Machine-learning estimates, not calculations

When Fm-3m ZrN (100) grown on Fm-3m MgSe (100) is calculated with estimated r2SCAN+rVV10 (remark: this method failed a lab check: work of separation), the work of separation is 0.82 J/m².
When I4/mcm CsN3 (110) grown on I4/mmm Th2N2Te (101) is calculated with estimated r2SCAN+rVV10, the work of separation is 0.58 J/m².
When Fm-3m AcH2 (110) grown on Fm-3m Al (110) is calculated with estimated r2SCAN+rVV10, the work of separation is 1.06 J/m².
We ran estimated r2SCAN+rVV10 on Fm-3m HoTe (100) grown on P6_3mc KSnAs (10-10) (remark: this method failed a lab check: work of separation) and found that its work of separation is 0.76 J/m².
We ran estimated r2SCAN+rVV10 on R-3m Sr2NI (10-14) grown on P-3m1 SrMg2As2 (10-11) and found that its work of separation is 0.85 J/m².
We ran estimated r2SCAN+rVV10 on Fd-3m ScNi2 (110) grown on R-3m KErTe2 (10-14) (remark: this method failed a lab check: work of separation) and found that its work of separation is 1.55 J/m².
We ran estimated r2SCAN+rVV10 on P6_3/mcm Sc5Ge3 (10-10) grown on P2_1/c SrNb2O6 (011) (remark: this method failed a lab check: work of separation) and found that its work of separation is 2.02 J/m².
When I4/mcm W2B(101) on P-31m Ta2N(11-2-1) is calculated with estimated r2SCAN+rVV10, the work of separation is 4.87 J/m².
When P63mc ZnO(11-20) on P21 HfZrO4(102) [ferroelectric hafnia (210)] is calculated with estimated r2SCAN+rVV10, the work of separation is 1.57 J/m².
When P4/mmm SrNb4O6 (001) grown on P4mm PbTiO3 (210) is calculated with estimated r2SCAN+rVV10 (remark: this method failed a lab check: work of separation), the work of separation is 2.1 J/m².
When the Ti (0001)/TaSi2 (11−21) (C40 structure) interface is calculated with estimated r2SCAN+rVV10 (remark: this method has passed no lab check, and failed one on pairs that react), the work of separation is 4.58 J/m².
When P6_3/mmc Tc (0001) grown on Fm-3m HfB12 (110) is calculated with estimated r2SCAN+rVV10, the work of separation is 5.64 J/m².
When Pm-3m Pd3Sn (111) grown on P3_121 GeO2 (10-10) is calculated with estimated r2SCAN+rVV10 (remark: this method failed a lab check: work of separation), the work of separation is 1.99 J/m².
When P6_3/mmc SrIn2P2 (0001) grown on R3m MoS2 (0001) is calculated with estimated r2SCAN+rVV10, the work of separation is 0.58 J/m².
We ran estimated r2SCAN+rVV10 on P6_3/mmc Nb2AlC (0001) grown on P6/mmm LaGa2 (0001) and found that its work of separation is 3.74 J/m².
We ran estimated r2SCAN+rVV10 on Pnma TiB (210) grown on P6_3/mmc Zr2N2S (0001) (remark: this method failed a lab check: work of separation) and found that its work of separation is 2.95 J/m².
When Pnma MoGe2 (101) grown on P-3m1 SrZn2P2 (0001) is calculated with estimated r2SCAN+rVV10 (remark: this method failed a lab check: work of separation), the work of separation is 1.5 J/m².
We ran estimated r2SCAN+rVV10 on the Ni (111)/Ta-terminated TaB2 (0001) (aluminium diboride structure) interface (remark: this method has passed no lab check, and failed one on pairs that react) and found that its work of separation is 5.34 J/m².
When I41md NbAs(101) on Im-3m Li(110) is calculated with estimated r2SCAN+rVV10, the work of separation is 2.37 J/m².
We ran estimated r2SCAN+rVV10 on the Cu3Au (111)/SrMoO3 (110) (cubic perovskite structure) interface (remark: this method has passed no lab check, and failed one on pairs that react) and found that its work of separation is 1.42 J/m².
When P4_2/mnm MgSb2O6 (001) grown on P-3m1 ZrSe2 (0001) is calculated with estimated r2SCAN+rVV10, the work of separation is 0.35 J/m².
When Fm-3m Co2MnAl (110) grown on Cc Cu2GeSe3 (010) is calculated with estimated r2SCAN+rVV10 (remark: this method failed a lab check: work of separation), the work of separation is 2.07 J/m².
When I4/mmm NbPd3 (001) grown on P6_222 NbGe2 (10-11) is calculated with estimated r2SCAN+rVV10, the work of separation is 3.64 J/m².
We ran estimated r2SCAN+rVV10 on the Zn (0001)/Pd2Si (11−21) (Fe2P structure) interface (remark: this method has passed no lab check, and failed one on pairs that react) and found that its work of separation is 1.97 J/m².
When Fm-3m Mg2Si(110) on R3m BaTiO3(11-20) is calculated with estimated r2SCAN+rVV10, the work of separation is 1.38 J/m².
We ran estimated r2SCAN+rVV10 on the Au (001)/Ca-terminated CaTiO3 (010) (orthorhombic perovskite structure) interface (remark: this method failed a lab check: a work of adhesion's change between two substrates) and found that its work of separation is 0.94 J/m².
When Pm-3m CoGa (110) grown on I4_122 CdAs2 (110) is calculated with estimated r2SCAN+rVV10 (remark: this method failed a lab check: work of separation), the work of separation is 1.11 J/m².
We ran estimated r2SCAN+rVV10 on P6_222 TaGe2 (10-11) grown on R-3m KDyS2 (10-11) (remark: this method failed a lab check: work of separation) and found that its work of separation is 0.86 J/m².
When Pm-3m TbMg (100) grown on Fm-3m ZrN (100) is calculated with estimated r2SCAN+rVV10, the work of separation is 2.08 J/m².
When I4/mcm CuAl2(110) on Pmmn Cu3Al(001) is calculated with estimated r2SCAN+rVV10, the work of separation is 2.9 J/m².
We ran estimated r2SCAN+rVV10 on C2/m NbAs2 (20-1) grown on Aem2 Bi2TeO5 (100) (remark: this method failed a lab check: work of separation) and found that its work of separation is 0.53 J/m².
When Pm-3m TbZn (100) grown on Cmcm ZrSi2 (001) is calculated with estimated r2SCAN+rVV10, the work of separation is 2.89 J/m².